Estimated by a model fitted to DFT

1. 3C-silicon carbide (space group F$\bar{4}$3m, #216), interstitial phosphorus (P$_{\mathrm{i}}$) diffusion, charge state +3: ML-DFT-r2SCAN migration barrier 2.43 eV
2. monoclinic zirconia (space group P2$_1$/c, #14), interstitial tantalum (Ta$_{\mathrm{i}}$) diffusion, charge state +4: ML-predicted DFT-r2SCAN migration barrier 2.3 eV
3. orthorhombic disilicon dinitride oxide (space group Cmc2$_1$, #36), interstitial chromium (Cr$_{\mathrm{i}}$) diffusion, charge state +3: ML-predicted DFT-HSE06 migration barrier 0.72 eV
4. ZrSiO4 (space group I41/amd), Sb migration by the interstitial mechanism, zircon-type, charge -1: ML-DFT-HSE06 migration barrier 0.54 eV
5. rock-salt titanium carbide (space group Fm$\bar{3}$m, #225), titanium-vacancy-assisted migration of titanium-site zirconium: ML-estimated DFT-r2SCAN migration barrier 5.14 eV
6. rutile germanium dioxide (space group P4$_2$/mnm, #136), interstitial boron (B$_{\mathrm{i}}$) diffusion, charge state +1: estimated DFT-HSE06 migration barrier 1.4 eV
7. ordered ferroelectric Hf$_{0.5}$Zr$_{0.5}$O$_2$ (space group Pc, #7), interstitial gold (Au$_{\mathrm{i}}$) diffusion, charge state +1: ML-DFT-HSE06 migration barrier 1.24 eV
8. BN (space group F-43m), Au migration by the interstitial mechanism, zinc-blende, charge +1: surrogate DFT-r2SCAN migration barrier 1.68 eV